| formula | space group | case | method | remark | transition level above valence band (+1/0) [eV] |
|---|---|---|---|---|---|
| K$_{2}$AgPS$_{4}$ | Pnn2 | interstitial S | ML-hybrid DFT (HSE06) | further charges may be stable | 0.23 |
| Cu$_{2}$Al$_{2}$Te$_{3}$S | C2 | Si substitutional on Al | ML-hybrid DFT (HSE06) | further charges may be stable | 1.40 |
| magnesium mercury zinc sulfide (Mg$_{2}$HgZnS$_{4}$) | I$\bar{4}$2m | Sm substitutional on Hg | ML-r2SCAN with HSE06 band edges | further charges may be stable; 4f levels left out | 2.75 |
| lanthanum nitride (LaN) | Fm$\bar{3}$m | interstitial La | ML-hybrid DFT (HSE06) | further charges may be stable | 0.70 |
| calcium tin oxide (Ca$_{3}$SnO) | Pm$\bar{3}$m | Br substitutional on O | ML-hybrid DFT (HSE06) | further charges may be stable | 0.29 |
| ordered AlSb$_{0.125}$As$_{0.875}$ | F$\bar{4}$3m | Si substitutional on Al | ML-hybrid DFT (HSE06) | further charges may be stable | 1.60 |
| Nb2Se9 | P-1 | Cl on Se's site | ML-hybrid DFT (HSE06) | further charges may be stable | 0.20 |
| magnesium tantalum oxide (Mg$_{3}$Ta$_{2}$O$_{8}$) | Cmce | Cl substitutional on O | ML-r2SCAN with HSE06 band edges | further charges may be stable | 4.59 |
| rhodium phosphide (RhP$_{2}$) | P2$_{1}$/c | C substitutional on P | ML-r2SCAN with HSE06 band edges | further charges may be stable | 0.18 |
| Mg$_{3}$Al$_{2}$Si$_{3}$O$_{12}$ | Ia$\bar{3}$d | Zr substitutional on Al | ML-DD-RSH-CAM | further charges may be stable | 7.12 |
| Sr-Ca-Mg-Bi compound SrCa$_{4}$Mg$_{6}$Bi$_{8}$ | P$\bar{1}$ | interstitial Mg | ML-r2SCAN+rVV10 with HSE06 band edges | further charges may be stable | 0.59 |
| ordered Mg$_{0.5}$Zn$_{0.5}$Se | P3m1 | Y substitutional on Mg | ML-hybrid DFT (HSE06) | further charges may be stable | 2.73 |